Surrogate-model predictions

- rock-salt MgO, nearest-neighbor pair of interstitial Be and C in place of one Mg atom: surrogate HSE06 (remark: shallow levels aren't counted) -1/-2 transition level relative to the CBM (downward) 0.98 eV
- anatase TiO2, F at an O site next to a Si atom occupying an O site: estimated HSE06 (remark: shallow levels aren't counted) depth of the +5/+1 level below the CBM 0.77 eV
- cubic Y2O3 in Ia-3, Cl_O-V_O pair: estimated HSE06 (remark: shallow levels aren't counted) transition level below conduction band (+2/+1) 1.69 eV
- crystalline InGaZnO4, with Ga and Zn ordered in rows, Mn_Zn-V_Zn pair: ML-predicted HSE06 (remark: shallow levels aren't counted) energy of the 0/-1 transition below the conduction band bottom 1.79 eV
- rhombohedral LaAlO3, substitutional W on the Al sublattice beside substitutional Ga on the Al sublattice: surrogate HSE06 (remark: shallow levels aren't counted) ε(+1/0) measured down from the conduction band edge 0.82 eV
- cubic In2O3, La_In-Mo_In pair: ML-predicted HSE06 (remark: shallow levels aren't counted) E_C − ε(+3/+2) 0.96 eV
- 3C-SiC, interstitial N atom directly beside one P atom in place of a host C atom: surrogate HSE06 (remark: shallow levels aren't counted) +1/0 transition level relative to the CBM (downward) 1.33 eV
- zinc-blende GaAs, one Sr atom in place of a host Ga atom directly beside the V_As defect: surrogate HSE06 (remark: shallow levels aren't counted) 0/-2 level below the conduction band minimum 0.25 eV
- θ-Al2O3, interstitial C atom adjacent to Mn on the Al sublattice: surrogate HSE06 (remark: shallow levels aren't counted) -2/-3 transition level relative to the CBM (downward) 0.49 eV
- rutile SnO2 in P42/mnm, Mg_Sn-Zn_Sn pair: ML-estimated HSE06 (remark: shallow levels aren't counted) ε(-2/-3) measured down from the conduction band edge 0.66 eV
- diamond cubic Si in Fd-3m, Ag on Si's site next to interstitial vanadium (V, which isn't a vacancy): ML-HSE06 (remark: shallow levels aren't counted) transition level below conduction band (0/-1) 0.22 eV
- diamond, Bi at a site normally held by C in the first coordination shell of the Al-on-C substitution: ML-HSE06 (remark: shallow levels aren't counted) +1/0 level below the conduction band minimum 3.65 eV